Provenance: each value below was estimated by a machine-learned model emulating the named method, and none was calculated or measured. Some random noise has been added.

The binding energy Eb for neutral defects (> 0 is attractive) for a pair made of a vacancy on the Se sublattice and a vanadium substitutional on W in 2H-WSe2 (P6_3/mmc), according to ML-estimated HSE, is about 0.2 eV.
Estimated E_bind for neutral pair from neutral constituents (energy cost of separating the pair) for H on C's site next to interstitial vanadium in 3C-SiC (F-43m) (ML-estimated HSE): 4.0 eV.
We report the ML-estimated HSE binding energy (positive if they attract) (between neutral defects) for Ag on Sr's site next to Sc on Ti's site in tetragonal SrTiO3 (I4/mcm) as 0.1 eV.
Turning to Na on Al's site next to Se on O's site in α-Al2O3 (R-3c), the ML-estimated HSE pairing energy for neutral pair from neutral constituents (positive = bound) amounts to 1.1 eV.
Within the ML-estimated r²SCAN approximation, the interface segregation energy (referenced to the dopant inside the semiconductor, negative if the best interface site attracts it) for an extra hydrogen atom between lattice sites placed at the Nb3Au2-on-Ge(111) interface (remark: an idealized interface) takes the value -1.42 eV.
Using ML-estimated HSE, we find that the attachment energy (one extra neutral interstitial joining a neutral cluster, positive if bound) for the Cu_i defect held at a dopant-vacancy complex of composition SiV in Ge is 4.1 eV.
The pair binding energy (energy released on pairing) for neutral pair from neutral constituents that ML-estimated HSE assigns to the complex formed by Mn at an interstitial site and substitutional Ta on the Ga site in zincblende AsGa (F-43m) is 1.1 eV.
In ML-estimated r²SCAN, the film-substrate work of separation (including relaxation, with the impurity remaining on the surface where it is more stable) associated with the interface between Pt(111) and pseudobrookite-type Ta3N5(110) containing 1.1e15 atoms/cm² of nitrogen (remark: not checked against measurements) is 0.02 J/m^2.
